Estimated by a model fitted to DFT

ML-predicted r2SCAN+rVV10 run on VFeSb(110)/CaCd2Sb2(0001) junction finished: ideal work of separation (W_sep) = 1.56 J m-2
ML-predicted r2SCAN+rVV10 run on Mg2Sn(111)/cubic CdS(110) junction finished: ideal work of separation (W_sep) = 0.84 J m-2
ML-predicted r2SCAN+rVV10 run on Sb2TeSe2(0001)/ZrS2(0001) junction finished: ideal work of separation (W_sep) = 0.26 J m-2
ML-predicted r2SCAN+rVV10 run on PbF2(111)/SiO2(110) (I-42d) junction finished: ideal work of separation (W_sep) = 1.57 J m-2
ML-predicted r2SCAN+rVV10 run on F-43m BAs(110) on Fm-3m PbSe(100) finished: ideal work of separation (W_sep) = 0.39 J m-2
ML-predicted r2SCAN+rVV10 run on TiSi(001)/Pd(001) interface (remark: this method has passed no lab check, and failed one on pairs that react) finished: separation work = 4.18 J m-2
ML-predicted r2SCAN+rVV10 run on LiGaO2(010)/Ce(111) interface (remark: this method failed a lab check: a work of adhesion's change between two substrates) finished: separation work = 2.24 J m-2
ML-predicted r2SCAN+rVV10 run on Pt(110)/Sc5Si3(0001) junction finished: ideal work of separation (W_sep) = 5.98 J m-2
ML-predicted r2SCAN+rVV10 run on YAg(110)/WSi2(101) junction finished: ideal work of separation (W_sep) = 2.96 J m-2
ML-predicted r2SCAN+rVV10 run on ZnO(10-10)/PtF4(010) junction finished: ideal work of separation (W_sep) = 0.88 J m-2
ML-predicted r2SCAN+rVV10 run on W2C(111)/Co(0001) interface (remark: this method has passed no lab check, and failed one on pairs that react) finished: separation work = 3.89 J m-2
ML-predicted r2SCAN+rVV10 run on Fm-3m TiN(100) on Fm-3m TbTe(100) finished: ideal work of separation (W_sep) = 0.93 J m-2
ML-predicted r2SCAN+rVV10 run on P4/mcc TaTe4(100) on I-42d ZnGeAs2(110) (remark: this method failed a lab check: work of separation) finished: ideal work of separation (W_sep) = 0.48 J m-2
ML-predicted r2SCAN+rVV10 run on Ti2InN(0001)/Cu2O(111) junction (remark: this method failed a lab check: work of separation) finished: ideal work of separation (W_sep) = 4.82 J m-2
ML-predicted r2SCAN+rVV10 run on Fm-3m GdSb(100) on P-31c Ti6O(10-10) finished: ideal work of separation (W_sep) = 2.8 J m-2
ML-predicted r2SCAN+rVV10 run on YPt2(111)/SrMg2N2(0001) junction (remark: this method failed a lab check: work of separation) finished: ideal work of separation (W_sep) = 1.7 J m-2
ML-predicted r2SCAN+rVV10 run on ZrNi3(10-10)/AlB2-type YSi2(10-11) junction finished: ideal work of separation (W_sep) = 3.39 J m-2
ML-predicted r2SCAN+rVV10 run on TiC(100)/Li3P(0001) junction (remark: this method failed a lab check: work of separation) finished: ideal work of separation (W_sep) = 0.73 J m-2
ML-predicted r2SCAN+rVV10 run on Ti2N(111)/Pb(111) junction finished: ideal work of separation (W_sep) = 2.22 J m-2
ML-predicted r2SCAN+rVV10 run on VRh3(111)/SrPd5(0001) junction finished: ideal work of separation (W_sep) = 4.18 J m-2
ML-predicted r2SCAN+rVV10 run on Bi2O2Se(112)/SrMg2As2(10-11) junction finished: ideal work of separation (W_sep) = 0.85 J m-2
ML-predicted r2SCAN+rVV10 run on C2/m TaSb2(20-1) on P42/mnm MoO2(101) finished: ideal work of separation (W_sep) = 1.22 J m-2
ML-predicted r2SCAN+rVV10 run on Pd2B(101)/Nb3Ge(110) junction finished: ideal work of separation (W_sep) = 4.02 J m-2
ML-predicted r2SCAN+rVV10 run on YZn(111)/Ba2ZrO4(001) junction (remark: this method failed a lab check: work of separation) finished: ideal work of separation (W_sep) = 1.55 J m-2
ML-predicted r2SCAN+rVV10 run on In(101)/AlAs(110) junction (remark: this method failed a lab check: work of separation) finished: ideal work of separation (W_sep) = 0.73 J m-2
ML-predicted r2SCAN+rVV10 run on bcc W(100)/LaS(100) junction finished: ideal work of separation (W_sep) = 2.07 J m-2
ML-predicted r2SCAN+rVV10 run on Cs2SnCl6(110)/PbS(111) junction finished: ideal work of separation (W_sep) = 0.15 J m-2
ML-predicted r2SCAN+rVV10 run on Fm-3m ScB12(110) on Fd-3m Bi2Ir2O7(110) finished: ideal work of separation (W_sep) = 3.9 J m-2
ML-predicted r2SCAN+rVV10 run on CuAl2(101)/Pt2Ge(10-10) junction finished: ideal work of separation (W_sep) = 3.47 J m-2
ML-predicted r2SCAN+rVV10 run on TaAs2(20-1)/Ba2ZnAs2(010) junction (remark: this method failed a lab check: work of separation) finished: ideal work of separation (W_sep) = 0.93 J m-2
ML-predicted r2SCAN+rVV10 run on ScAl3(111)/Ti6O(0001) junction finished: ideal work of separation (W_sep) = 3.84 J m-2
ML-predicted r2SCAN+rVV10 run on BaNbO3(110)/TiH2(101) junction finished: ideal work of separation (W_sep) = 1.3 J m-2